Estimates from a network trained on simulations for possibly hypothetical materials:

compound; method; contact potential [eV]
Co2AlSi2(0001) [P-3m1]/VTc(100) [Pm-3m] stack; ML-r²SCAN+rVV10; 1.10
P41212 Ti5Si4(101) on Pnma Ru2Si(010); ML-r²SCAN+rVV10; -0.41
iridium(110) [Fm-3m]/YZn(100) [Pm-3m] stack; ML-r²SCAN+rVV10; 1.50
Pnma Ru2Si(010) on Pm-3m TmMg(100); ML-r²SCAN+rVV10; 1.73